{"compound": "Ag2ZnGeSe2O2", "space_group": "Fmm2", "method": "ML-r²SCAN+rVV10", "spin-orbit-corrected formation energy per atom [eV/atom]": -0.72}
{"compound": "orthorhombic MoO(P2O7)", "space_group": "#62", "method": "ML-r²SCAN+SOC", "linear spin-splitting coefficient of the conduction band [eV Å]": 0.0000}
{"compound": "triclinic Li12H8CuIN2", "space_group": "#2", "method": "ML-r²SCAN+SOC", "spin-orbit-induced spin splitting in the conduction band [meV]": 0.0}
{"compound": "tetragonal VNiGa5", "space_group": "#123", "method": "ML-r2SCAN", "ρλ product along the best axis [×10⁻¹⁶ Ω m²]": 14.0}